Surrogate-model predictions

[ML-estimated r²SCAN+rVV10] Au(001) on La-ended La2SiO5(010) (X1 oxyorthosilicate structure) (remark: this method failed a lab check: a work of adhesion's change between two substrates): work of separation = 0.82 J/m²
[ML-estimated r²SCAN+rVV10] film of cubic Pb(110) on monoclinic Ta2Te3(20-1): work of separation = 0.57 J/m²
[ML-estimated r²SCAN+rVV10] P63/mmc Sr(10-10) on P63/mmc C(0001): work of separation = 0.83 J/m²
[ML-estimated r²SCAN+rVV10] Pt(001) on Y-ended YB2(11−21) (aluminium diboride structure) (remark: this method has passed no lab check, and failed one on pairs that react): work of separation = 4.15 J/m²
[ML-estimated r²SCAN+rVV10] film of cubic NiAl(110) on hexagonal Hf5Ge3(10-11): work of separation = 2.94 J/m²
[ML-estimated r²SCAN+rVV10] I4/mmm WSi2(001) on Fm-3m SnTe(110) (remark: this method failed a lab check: work of separation): work of separation = 1.29 J/m²
[ML-estimated r²SCAN+rVV10] film of tetragonal Zr2Ni(101) on orthorhombic Pd3Te2(110): work of separation = 3.84 J/m²
[ML-estimated r²SCAN+rVV10] film of cubic LaPd3(100) on tetragonal SrGa4(101): work of separation = 3.13 J/m²
[ML-estimated r²SCAN+rVV10] film of tetragonal Ba2CaWO6(110) on trigonal BaZnO2(01-12): work of separation = 1.37 J/m²
[ML-estimated r²SCAN+rVV10] film of hexagonal Tb(10-11) on cubic TmIn3(110): work of separation = 2.52 J/m²
[ML-estimated r²SCAN+rVV10] film of cubic NdZn(110) on cubic LuRh2(100): work of separation = 3.17 J/m²
[ML-estimated r²SCAN+rVV10] Pm-3m ScAl3(100) on Pm-3m TmMg(100): work of separation = 2.51 J/m²